Output of a DFT surrogate for materials that may not exist.

GaN covered by a-Zr0.6Al0.4O1.8; ML-r2SCAN with hybrid band edges (remark: a learned potential made the glass; this method failed a lab check); conduction band offset of Zr0.6Al0.4O1.8 with respect to GaN: 1.79 eV
GaN covered by a-Si0.7Ta0.3O1.31Dy0.56; ML-r2SCAN with hybrid band edges (remark: a learned potential made the glass; this method failed a lab check; 4f levels left out); conduction band offset of Si0.7Ta0.3O1.31Dy0.56 with respect to GaN: 2.04 eV
Si covered by a-Sr0.6Hf0.4O1.4; ML-r2SCAN with hybrid band edges (remark: a learned potential made the glass; this method failed a lab check); conduction band offset of Sr0.6Hf0.4O1.4 with respect to Si: 1.35 eV
Ge covered by a-Ti0.5Zr0.5O1.07Ge0.46; ML-r2SCAN with hybrid band edges (remark: a learned potential made the glass; this method failed a lab check); conduction band offset of Ti0.5Zr0.5O1.07Ge0.46 with respect to Ge: 1.35 eV
InGaAs2 covered by a-Si0.9B0.1O1.19N0.51; ML-r2SCAN with hybrid band edges (remark: a learned potential made the glass; this method failed a lab check); conduction band offset of Si0.9B0.1O1.19N0.51 with respect to InGaAs2: 4.20 eV
GaN covered by a-Ba0.6Ti0.4O1.4; ML-r2SCAN with hybrid band edges (remark: a learned potential made the glass; this method failed a lab check); conduction band offset of Ba0.6Ti0.4O1.4 with respect to GaN: 1.81 eV
amorphous Nb2O5 on AlGaAs2; ML-r2SCAN with hybrid band edges (remark: a learned potential made the glass; this method failed a lab check); conduction band offset of Nb2O5 with respect to AlGaAs2: -0.23 eV
amorphous Al0.6Ca0.4O1.8 on Si; ML-r2SCAN with hybrid band edges (remark: a learned potential made the glass; this method failed a lab check); conduction band offset of Al0.6Ca0.4O1.8 with respect to Si: 1.76 eV
GaN covered by a-TiPo2; ML-r2SCAN with hybrid band edges (remark: a learned potential made the glass; this method failed a lab check); conduction band offset of TiPo2 with respect to GaN: 0.81 eV
4H-SiC covered by a-Hf0.9Ta0.1O1.25N0.53; ML-r2SCAN with hybrid band edges (remark: a learned potential made the glass; this method failed a lab check); conduction band offset of Hf0.9Ta0.1O1.25N0.53 with respect to 4H-SiC: 0.07 eV
GaSb covered by a-Sc0.8Hf0.2O1.6; ML-r2SCAN with hybrid band edges (remark: a learned potential made the glass; this method failed a lab check); conduction band offset of Sc0.8Hf0.2O1.6 with respect to GaSb: 2.27 eV
Ge covered by a-Ga0.7Ti0.3O1.65; ML-r2SCAN with hybrid band edges (remark: a learned potential made the glass; this method failed a lab check); conduction band offset of Ga0.7Ti0.3O1.65 with respect to Ge: 1.30 eV
AlGaAs2 covered by a-Al0.7Si0.3O1.2N0.3; ML-r2SCAN with hybrid band edges (remark: a learned potential made the glass; this method failed a lab check); conduction band offset of Al0.7Si0.3O1.2N0.3 with respect to AlGaAs2: 1.61 eV
amorphous Sm0.8Nb0.2O1.7 on Ge; ML-r2SCAN with hybrid band edges (remark: a learned potential made the glass; this method failed a lab check; 4f levels left out); conduction band offset of Sm0.8Nb0.2O1.7 with respect to Ge: 2.27 eV
GaN covered by a-Ge0.8Si0.2O2; ML-r2SCAN with hybrid band edges (remark: a learned potential made the glass; this method failed a lab check); conduction band offset of Ge0.8Si0.2O2 with respect to GaN: 1.37 eV
Si covered by a-Al0.6Ti0.4O1.7; ML-r2SCAN with hybrid band edges (remark: a learned potential made the glass; this method failed a lab check); conduction band offset of Al0.6Ti0.4O1.7 with respect to Si: 0.58 eV
amorphous Sc2Zr2O7 on monolayer MoTe2; ML-r2SCAN with hybrid band edges (remark: a learned potential made the glass; this method failed a lab check); conduction band offset of Sc2Zr2O7 with respect to MoTe2: 1.80 eV
GaN covered by a-Zr0.7Sn0.3O2; ML-r2SCAN with hybrid band edges (remark: a learned potential made the glass; this method failed a lab check); conduction band offset of Zr0.7Sn0.3O2 with respect to GaN: 0.49 eV
InAs covered by a-Al0.9Zn0.1O1.45; ML-r2SCAN with hybrid band edges (remark: a learned potential made the glass; this method failed a lab check); conduction band offset of Al0.9Zn0.1O1.45 with respect to InAs: 3.27 eV
amorphous Ta0.9Si0.1O2.45 on monolayer WSe2; ML-r2SCAN with hybrid band edges (remark: a learned potential made the glass; this method failed a lab check); conduction band offset of Ta0.9Si0.1O2.45 with respect to WSe2: 0.25 eV
InGaP2 covered by a-Mg2Nb2O7; ML-r2SCAN with hybrid band edges (remark: a learned potential made the glass; this method failed a lab check); conduction band offset of Mg2Nb2O7 with respect to InGaP2: 1.14 eV
GaN covered by a-Zr0.7Nd0.3O1.35N0.34; ML-r2SCAN with hybrid band edges (remark: a learned potential made the glass; this method failed a lab check; 4f levels left out); conduction band offset of Zr0.7Nd0.3O1.35N0.34 with respect to GaN: 1.08 eV
GaN covered by a-Cd0.6Al0.4O1.2; ML-r2SCAN with hybrid band edges (remark: a learned potential made the glass; this method failed a lab check); conduction band offset of Cd0.6Al0.4O1.2 with respect to GaN: -0.76 eV
Si covered by a-Si0.8Mg0.2O1.8; ML-r2SCAN with hybrid band edges, after melting in r2SCAN (remark: this method failed a lab check); conduction band offset of Si0.8Mg0.2O1.8 with respect to Si: 2.69 eV